Calculated results with some random noise added

1. GeO2 (space group P3121), C migration by the interstitial mechanism, α-quartz, charge 0: approximate r2SCAN meta-GGA migration barrier E$_m$ in the [0 0 1] direction 3.01 eV
2. zircon-type ZrSiO$_4$, diffusion of interstitial nickel, q=+2, unpaired electrons: 2: approximate r2SCAN meta-GGA migration barrier E$_m$ in the [0 0 1] direction 0.94 eV
3. wurtzite beryllia, diffusion of interstitial indium, q=+3: approximate HSE06 hybrid DFT (remark: In r2SCAN a form with the displaced host atom further from the guest, or the host further rearranged, lies up to 0.2 eV below the lowest compact form) migration energy barrier E$_m$ parallel to the (0 0 1) plane 2.41 eV
4. rutile titania, diffusion of interstitial bromine, q=-1: approximate r2SCAN meta-GGA (remark: In r2SCAN another form that isn't compact lies up to 0.2 eV below the one that the barrier counts from; The lowest form's or the saddle's largest moves, in the smaller cell and then in HSE06, add up to over 0.8 Å, so HSE06's value is less sure) ΔE$_m$ for 3D migration 1.31 eV
5. LaAlO3 (space group R-3c), Cl migration by the interstitial mechanism, rhombohedral, charge +1: approximate r2SCAN meta-GGA ΔE$_m$ for 3D migration 1.91 eV
6. hcp ruthenium metal, vacancy-assisted diffusion of substitutional cobalt on ruthenium sites: approximate r2SCAN meta-GGA ΔE$_m$ for 3D migration 2.09 eV
7. WC-type tantalum mononitride, vacancy-assisted diffusion of substitutional zinc on tantalum sites: approximate r2SCAN meta-GGA migration energy barrier E$_m$ parallel to the (0 0 1) plane 2.51 eV
8. fcc copper, diffusion of interstitial hydrogen: approximate r2SCAN meta-GGA ΔE$_m$ for 3D migration 0.39 eV
9. fcc gold, vacancy-assisted diffusion of substitutional palladium on gold sites: approximate r2SCAN meta-GGA ΔE$_m$ for 3D migration 0.86 eV
10. orthorhombic yttrium trifluoride, diffusion of interstitial antimony, q=+3: approximate r2SCAN meta-GGA migration barrier E$_m$ in the [0 1 0] direction 0.64 eV
11. zinc-blende ZnS, diffusion of interstitial fluorine, q=-1: approximate r2SCAN meta-GGA ΔE$_m$ for 3D migration 1.59 eV
12. bixbyite scandium(III) oxide, diffusion of interstitial molybdenum, q=+2, unpaired electrons: 2: approximate HSE06 hybrid DFT ΔE$_m$ for 3D migration 2.74 eV